Estimated by a model fitted to DFT

W(110) (Pm$\bar{3}$n) on TaN(10$\bar{1}$0) (P$\bar{6}$m2) by ML-r2SCAN+rVV10 → work of separation W$_{sep}$ 3.95 J m⁻²
Lu(0001) (P6$_{3}$/mmc) on InS(010) (Pnnm) by ML-r2SCAN+rVV10 (remark: this method failed a lab check: work of separation) → work of separation W$_{sep}$ 3.17 J m⁻²
Zr$_{3}$Al$_{3}$C$_{5}$(0001) (P6$_{3}$/mmc) on BaAg$_{5}$(10$\bar{1}$0) (P6/mmm) by ML-r2SCAN+rVV10 → work of separation W$_{sep}$ 2 J m⁻²
P63/mmc Ti2GaC(0001) on Im-3m Cs(110) by ML-r2SCAN+rVV10 → work of separation W$_{sep}$ 0.75 J m⁻²
Nb$_{2}$GaC(0001) (P6$_{3}$/mmc) on SrWO$_{4}$(101) (I4$_{1}$/a) by ML-r2SCAN+rVV10 (remark: this method failed a lab check: work of separation) → work of separation W$_{sep}$ 1.11 J m⁻²
Ir$_{2}$Si(100) (Pnma) on PtS(101) (P4$_{2}$/mmc) by ML-r2SCAN+rVV10 (remark: this method failed a lab check: work of separation) → work of separation W$_{sep}$ 2.42 J m⁻²
Ru(0001) (P6$_{3}$/mmc) on NaHoS$_{2}$(0001) (R$\bar{3}$m) by ML-r2SCAN+rVV10 (remark: this method failed a lab check: work of separation) → work of separation W$_{sep}$ 0.53 J m⁻²
Im-3m W(100) on P42/mnm CoGa3(100) by ML-r2SCAN+rVV10 → work of separation W$_{sep}$ 4.44 J m⁻²